# Estimates from a network trained on simulations for real and hypothetical materials (not first-principles results)

ML-DFT (r2SCAN) run on Cd3SrSc2Ta2O12 (#132) finished: ε_s = 44.3
ML-hybrid DFT (HSE06) run on Sr3Al3SbSi2O14 (#150) finished: optical dielectric constant = 2.85